Surrogate-model predictions

crystal & system & functional & migration barrier [eV] \\
\hline
3C-carborundum & vanadium interstitial migration, singly positive & surrogate r2SCAN & 2.79 \\